Calculated results with some random noise added

crystal	space group	system	method	remark	result
wurtzite AlN	P63mc	Hf on Al's site	approximate DFT-HSE06	-	E(-1/0) - E_VBM 5.45 eV
monoclinic HfO2	P21/c	S on O's site	approximate DFT-HSE06	the host may rearrange around S_O(+6); S_O(+6) may not be converged	E(+4/+6) - E_VBM 0.44 eV
α-alumina	No. 167	C substitutional on O adjacent to a Cl substitutional on O	approximate DFT-HSE06	C_O–Cl_O(-1) has rearranged away from the named sites	E(-1/0) - E_VBM 4.15 eV
2H-molybdenum disulfide	-	O substitutional on S adjacent to a Mo-site vacancy	approximate DFT-HSE06	O_S–v_Mo(-3) may not be converged; at or just beyond a band edge in HSE06	E(-3/-2) - E_VBM 1.5 eV
h-BN	P63/mmc	C on N's site next to a vacancy of N	approximate DFT-HSE06	C_N–v_N(0) has rearranged away from the named sites; C_N–v_N(-1) has rearranged away from the named sites	E(-1/0) - E_VBM 5 eV
IGZO	No. 10	Al substitutional on Zn adjacent to a Zn-site vacancy, an ordered alloy	approximate DFT-HSE06	the host may rearrange around Al_Zn–v_Zn(+2); a lower state of Al_Zn–v_Zn(+2) may be missing	E(-1/+2) - E_VBM 0.37 eV
α-quartz silica	No. 154	As substitutional on Si adjacent to a Mg substitutional on Si	approximate DFT-HSE06	-	E(-1/0) - E_VBM 1.94 eV
β-Si3N4	P63/m	Al on Si's site next to Hf on Si's site	approximate DFT-HSE06	some electrons of Al_Si–Hf_Si(-2) may be the host's own	E(-2/-1) - E_VBM 4.71 eV
bixbyite indium oxide	-	C substitutional on O adjacent to a W substitutional on In	approximate DFT-HSE06	C_O–W_In(+5) has rearranged away from the named sites; the host may rearrange around C_O–W_In(+5); C_O–W_In(+5) may not be converged; a level of C_O–W_In may be missing	E(+3/+5) - E_VBM 1.25 eV
cubic yttrium oxide	No. 206	Zr substitutional on Y adjacent to a H interstitial defect	approximate DFT-HSE06	-	E(-1/0) - E_VBM 5.27 eV
4H-silicon carbide	-	As substitutional on Si adjacent to a Mg substitutional on Si	approximate DFT-HSE06	-	E(0/+1) - E_VBM -0.12 eV
indium phosphide	-	Be substitutional on In adjacent to a C substitutional on P	approximate DFT-HSE06	-	E(-2/-1) - E_VBM 0.7 eV
rutile SnO2	P42/mnm	Nb on Sn's site next to a vacancy of Sn	approximate DFT-HSE06	Nb_Sn–v_Sn can rearrange into a lower defect	E(-3/-2) - E_VBM 2.33 eV
zinc oxide	-	Ag substitutional on Zn adjacent to a Sn substitutional on Zn	approximate DFT-HSE06	at or just beyond a band edge in HSE06	E(0/+1) - E_VBM 3.15 eV
zinc selenide	-	Zn-site vacancy adjacent to a Zn-site vacancy	approximate DFT-HSE06	v_Zn–v_Zn can rearrange into a lower defect	E(-4/-3) - E_VBM 1.95 eV
magnesium oxide	-	Ti substitutional on Mg adjacent to a Mg-site vacancy	approximate DFT-HSE06	-	E(-2/-1) - E_VBM 5.99 eV
monoclinic zirconia	No. 14	Ga substitutional on Zr adjacent to a Mg substitutional on Zr	approximate DFT-HSE06	the host may rearrange around Ga_Zr–Mg_Zr(0); the host may rearrange around Ga_Zr–Mg_Zr(-1)	E(-1/0) - E_VBM 0.96 eV
c-boron arsenide	-	Be substitutional on B adjacent to a H interstitial defect	approximate DFT-HSE06	-	E(-2/0) - E_VBM 1.31 eV